Surrogate-model predictions

Task: estimate the ML-predicted HSE06 result for a Fe_Ga substitution paired with an O_i interstitial in alpha-GaN.
Answer: binding energy (positive if they attract) (Fe_Ga(0) + O_i(0) → Fe_Ga–O_i(0)) 0.21 eV

Task: estimate the ML-HSE06 result for Be on C's site next to Cd on C's site in C (Fd-3m).
Answer: binding energy when E_F lies at mid-gap 3.92 eV